Estimated by a model fitted to DFT

When Fm-3m NdSb(100) on P6/mmm AlB2(0001) is calculated with ML-estimated r2SCAN+rVV10, the work of separation is 1.6 J m-2.
We ran ML-estimated r2SCAN+rVV10 on orthorhombic AlGaN2(010) [wurtzite (10-10)] covered by rhombohedral RbSmO2(10-14) and found that its work of separation is 1.2 J m-2.
We ran ML-estimated r2SCAN+rVV10 on Ag(001) on a baddeleyite-type HfO2(001) substrate (remark: this method failed a lab check: a work of adhesion's change between two substrates) and found that its work of separation is 0.8 J m-2.
We ran ML-estimated r2SCAN+rVV10 on body-centered tetragonal In(110) covered by hexagonal Nb4AlC3(0001) and found that its work of separation is 2.9 J m-2.
When Cu(111) on a TiAl-ended Ti3AlC(001) substrate is calculated with ML-estimated r2SCAN+rVV10 (remark: this method has passed no lab check, and failed one on pairs that react), the work of separation is 3.1 J m-2.
When trigonal Ho2O2Se(0001) covered by monoclinic Sc2Si2O7(110) is calculated with ML-estimated r2SCAN+rVV10, the work of separation is 1.3 J m-2.
We ran ML-estimated r2SCAN+rVV10 on tetragonal MgF2(100) covered by half-Heusler YNiSb(100) and found that its work of separation is 0.6 J m-2.
When trigonal SiTe2(0001) covered by B2 VTc(111) is calculated with ML-estimated r2SCAN+rVV10, the work of separation is 3 J m-2.
When Pnma Pd3B(010) on C2/m TaSb2(10-1) is calculated with ML-estimated r2SCAN+rVV10, the work of separation is 2.3 J m-2.
We ran ML-estimated r2SCAN+rVV10 on tetragonal ZnP2(001) covered by monoclinic Ta6S(100) (remark: this method failed a lab check: work of separation) and found that its work of separation is 1.9 J m-2.
When Rh(111) on a Ca-ended CaTiO3(010) substrate is calculated with ML-estimated r2SCAN+rVV10 (remark: this method failed a lab check: a work of adhesion's change between two substrates), the work of separation is 1.2 J m-2.
We ran ML-estimated r2SCAN+rVV10 on trigonal ThCu2P2(0001) covered by cubic ZrRu(111) (remark: this method failed a lab check: work of separation) and found that its work of separation is 3 J m-2.